Estimated by a model fitted to DFT

Formula	Symmetry	System	Functional	Remark	Result
4H-carborundum	-	S on the Si site complexed with the Li interstitial	ML-predicted hybrid DFT (HSE06)	-	binding energy of the complex (positive = bound) for Fermi level at the valence band maximum -0.85 eV
quartz (silicon(IV) oxide)	P3$_{2}$21	B on the Si site complexed with Hf on the Si site	ML-predicted hybrid DFT (HSE06)	shallow levels aren't counted	trap level E$_{t}$ − E$_{v}$ (0/−1) 2.1 eV
2H-tungsten(IV) selenide	-	K on the W site complexed with Ti on the W site	ML-predicted hybrid DFT (HSE06)	-	binding energy of the complex (positive = bound) for $\mathrm{K_{W}}^{0}$ + $\mathrm{Ti_{W}}^{-1}$ ⇌ ($\mathrm{K_{W}}$-$\mathrm{Ti_{W}}$)$^{-1}$ 1.15 eV
MgO	Fm-3m	P migration by the interstitial mechanism, rock-salt, charge +5	ML-DFT (r2SCAN)	-	migration barrier 3.2 eV
BAs	F-43m	Nb migration by the vacancy mechanism, zinc-blende, on B's site, paired with a vacancy of B, charge -2	ML-estimated DFT (r2SCAN)	-	migration barrier 3.58 eV
wurtzite GaN	P63mc	P on Ga's site next to Sc on Ga's site	estimated hybrid DFT (HSE06)	shallow levels aren't counted	trap level E$_{t}$ − E$_{v}$ (+2/0) 2.9 eV
wurtzite beryllium monoxide	P6$_{3}$mc	migration of the C interstitial, 4+ charge state	surrogate hybrid DFT (HSE06)	-	migration barrier 2.69 eV
monoclinic gallium sesquioxide	-	W on the Ga site complexed with the Mn interstitial	surrogate hybrid DFT (HSE06)	shallow levels aren't counted	trap level E$_{t}$ − E$_{v}$ (+5/+4) 1.09 eV
monoclinic zirconium(IV) oxide	P2$_{1}$/c	migration of the Cr interstitial, 1+ charge state	estimated DFT (r2SCAN)	-	migration barrier 2.7 eV
zircon (ZrSiO$_{4}$)	-	As on the Zr site complexed with W on the Zr site	ML-predicted hybrid DFT (HSE06)	-	binding energy of the complex (positive = bound) for neutral defects 1.2 eV
bulk 2H-moly disulfide	P6$_{3}$/mmc	migration of the Ta interstitial, 2+ charge state	ML-estimated hybrid DFT (HSE06)	-	migration barrier 1.65 eV
cubic indium monophosphide	F$\bar{4}$3m	Fe on the In site complexed with the Mn interstitial	estimated hybrid DFT (HSE06)	-	binding energy of the complex (positive = bound) for Fermi level at the conduction band minimum 0.55 eV
cubic yttrium sesquioxide	Ia$\bar{3}$	In on the Y site complexed with P on the O site	surrogate hybrid DFT (HSE06)	shallow levels aren't counted	trap depth E$_{c}$ − E$_{t}$ (+3/+1) 3.23 eV
ferroelectric orthorhombic hafnium(IV) oxide	-	C on the O site complexed with Sn on the Hf site	estimated hybrid DFT (HSE06)	shallow levels aren't counted	trap level E$_{t}$ − E$_{v}$ (−2/−4) 5.3 eV
h-BN	P63/mmc	Si on B's site next to Zr on B's site	ML-hybrid DFT (HSE06)	shallow levels aren't counted	trap level E$_{t}$ − E$_{v}$ (−1/−2) 5.15 eV
diamond-cubic elemental silicon	Fd$\bar{3}$m	diffusion of the $\mathrm{Sb_{Si}}$-$\mathrm{V_{Si}}$ complex, neutral charge state	ML-hybrid DFT (HSE06)	-	migration barrier 1.28 eV
wurtzite aluminium nitride	P6$_{3}$mc	migration of the Ga interstitial, 1- charge state	estimated hybrid DFT (HSE06)	-	migration barrier 1.35 eV
ZnTe	F-43m	Al on Zn's site next to Ti on Zn's site	estimated hybrid DFT (HSE06)	-	binding energy of the complex (positive = bound) for $\mathrm{Al_{Zn}}^{+1}$ + $\mathrm{Ti_{Zn}}^{+1}$ ⇌ ($\mathrm{Al_{Zn}}$-$\mathrm{Ti_{Zn}}$)$^{+2}$ -0.19 eV
cubic diamond (carbon)	-	Li interstitial complexed with the Mn interstitial	ML-predicted hybrid DFT (HSE06)	shallow levels aren't counted	trap level E$_{t}$ − E$_{v}$ (+1/0) 3.31 eV
HfSiO4	I41/amd	Ga on Si's site next to Ti on Hf's site	ML-estimated hybrid DFT (HSE06)	-	binding energy of the complex (positive = bound) for Fermi level at the valence band maximum 0.26 eV
zinc-blende SiGe	-	Sb on the Si site complexed with the F interstitial, an ordered alloy	estimated hybrid DFT (HSE06)	-	binding energy of the complex (positive = bound) for $\mathrm{Sb_{Si}}^{+1}$ + $\mathrm{F_{i}}^{+1}$ ⇌ ($\mathrm{Sb_{Si}}$-$\mathrm{F_{i}}$)$^{+2}$ -0.32 eV
α-aluminum(III) oxide	-	Ta on the Al site complexed with an O interstitial	estimated hybrid DFT (HSE06)	-	binding energy of the complex (positive = bound) for Fermi level at the conduction band minimum -0.07 eV
wurtzite zinc monoxide	-	Be on the Zn site complexed with C on the O site	ML-hybrid DFT (HSE06)	-	binding energy of the complex (positive = bound) for Fermi level at the conduction band minimum 0.09 eV
Si2N2O	Cmc21	interstitial Co next to interstitial O	estimated hybrid DFT (HSE06)	-	binding energy of the complex (positive = bound) for neutral defects 3.92 eV
zinc-blende gallium monophosphide	F$\bar{4}$3m	In on the Ga site complexed with S on the P site	ML-hybrid DFT (HSE06)	-	binding energy of the complex (positive = bound) for $\mathrm{In_{Ga}}^{0}$ + $\mathrm{S_{P}}^{+1}$ ⇌ ($\mathrm{In_{Ga}}$-$\mathrm{S_{P}}$)$^{+1}$ 0.1 eV
rhombohedral lanthanum aluminium oxide	-	K on the Al site complexed with S on the O site	ML-estimated hybrid DFT (HSE06)	shallow levels aren't counted	trap level E$_{t}$ − E$_{v}$ (+4/+2) 1.36 eV
HfZrO4	Pc	Al on Hf's site next to B on Zr's site, an ordered alloy	ML-predicted hybrid DFT (HSE06)	shallow levels aren't counted	trap level E$_{t}$ − E$_{v}$ (−2/−4) 5.45 eV
alpha-quartz GeO2	P3121	F on O's site next to interstitial N	ML-estimated hybrid DFT (HSE06)	-	binding energy of the complex (positive = bound) for $\mathrm{F_{O}}^{+1}$ + $\mathrm{N_{i}}^{-1}$ ⇌ ($\mathrm{F_{O}}$-$\mathrm{N_{i}}$)$^{0}$ 2.69 eV
InGaZnO$_{4}$ (indium gallium zinc oxide)	P2/m	Na on the Ga site complexed with Na on the Zn site, an ordered alloy	estimated hybrid DFT (HSE06)	shallow levels aren't counted	trap level E$_{t}$ − E$_{v}$ (−2/−3) 1.57 eV
CuAu-I ordered InGaAs$_{2}$	-	In vacancy complexed with an In vacancy, an ordered alloy	surrogate hybrid DFT (HSE06)	shallow levels aren't counted	trap level E$_{t}$ − E$_{v}$ (0/−1) 0.24 eV
bixbyite diindium trioxide	-	Lu on the In site complexed with the Be interstitial	ML-hybrid DFT (HSE06)	-	binding energy of the complex (positive = bound) for Fermi level at the conduction band minimum 0.11 eV
cuprite red copper oxide	Pn$\bar{3}$m	migration of the Al interstitial, 3+ charge state	ML-estimated DFT (r2SCAN)	-	migration barrier 0.77 eV